HfC (110) covered by La (111) by ML-r2SCAN+rVV10 (remark: this method failed a lab check) -> W_sep 3.8 J/m2